Predictions of a model fitted to DFT for materials that may not exist (not calculations):

formula & symmetry & functional & plasma frequency ωp [eV] \\
\hline
Mg2Rh6Cu & P4_2/mnm, no. 136 & ML-DFT (r2SCAN) & 4.0 \\
Sc2Mn2Cr3Sn2Ru3 & P4/mmm, no. 123 & ML-DFT (r2SCAN) & 2.4 \\
Ga6Co3Cu3Sn & P-1 & ML-DFT (r2SCAN) & 3.3 \\
Ta2NiRuB4 & Cm & ML-DFT (r2SCAN) & 2.8 \\
Au4Bi & Imma, no. 74 & ML-DFT (r2SCAN) & 4.9 \\
La6Ir2Au & C2/m, no. 12 & ML-DFT (r2SCAN) & 2.6 \\
Pu3Co & P-1 & ML-DFT (r2SCAN) & 1.6 \\
Ba3GeO & C2/m, no. 12 & ML-r2SCAN+rVV10 & 0.7 \\